These calculated values have been blurred a little, so none is exact

wurtzite GaN [P63mc], C on the Ga sublattice and a single Cd atom replacing Ga on neighbouring sites | approximate HSE06 | fixed-charge binding energy (q = +1) 1.46 eV
Cu2O [Pn-3m], Cl_O-Zn_Cu pair | approximate HSE06 (remark: the host may rearrange around Cl_O–Zn_Cu(-2); the host may rearrange around Cl_O(-1)) | energy gain upon Cl_O(-1) + Zn_Cu(-1) → Cl_O–Zn_Cu(-2) 0.98 eV
diamond cubic Si [Fd-3m], complex of Sn on the Si site and a H interstitial | approximate HSE06 | energy lowering upon pairing, Sn_Si(0) + H_i(-1) → Sn_Si–H_i(-1) 0.46 eV
α-quartz SiO2, substitutional Ga on the Si sublattice next to Zr on the Si site | approximate HSE06 (remark: the host may rearrange around Ga_Si–Zr_Si(+1)) | binding energy (positive if they attract) (Ga_Si(+1) + Zr_Si(0) → Ga_Si–Zr_Si(+1)) 0.43 eV
Hf0.5Zr0.5O2 in hafnia's polar orthorhombic form, with Hf and Zr in alternate (001) planes, W on Hf's site next to a vacancy of Hf | approximate HSE06 (remark: W_Hf–v_Hf(-4) may not be converged; W_Hf–v_Hf can rearrange into a lower defect; v_Hf can rearrange into a lower defect; a level of W_Hf–v_Hf may be missing) | stabilization energy of the pair in W_Hf(0) + v_Hf(-4) → W_Hf–v_Hf(-4) 0.36 eV
C-type Y2O3, N on the O sublattice immediately neighbouring the Si_Y substitutional defect | approximate HSE06 | binding energy (positive if they attract) (N_O(-1) + Si_Y(-1) → N_O–Si_Y(-2)) 0.83 eV
wurtzite AlN [P63mc], Be-on-Al substitution immediately neighbouring one Zn atom in place of a host Al atom | approximate HSE06 | binding energy (positive if they attract) (Fermi level at mid-gap) -0.26 eV
rock-salt MgO, lithium substituting for magnesium paired with a nitrogen atom occupying an oxygen site | approximate HSE06 | pair binding energy at total charge -1 0.13 eV
α-Ge, N on the Ge sublattice and the V_Ge defect side by side | approximate HSE06 | stabilization energy of the pair in N_Ge(0) + v_Ge(-2) → N_Ge–v_Ge(-2) 2.16 eV
alpha-quartz GeO2 [P3121], substitutional Al on the Ge sublattice next to interstitial H | approximate HSE06 | charge-conserving binding energy for Al_Ge(0) + H_i(+1) → Al_Ge–H_i(+1) 0.01 eV
rutile TiO2, single Nb atom replacing Ti and Ga substituting for Ti on neighbouring sites | approximate HSE06 (remark: sensitive to the host's soft mode) | binding energy associated with Ga_Ti(-1) + Nb_Ti(+1) → Ga_Ti–Nb_Ti(0) -0.17 eV
hexagonal BN, B on N's site next to Mg on B's site | approximate HSE06 | charge-conserving binding energy for B_N(0) + Mg_B(-1) → B_N–Mg_B(-1) 2.22 eV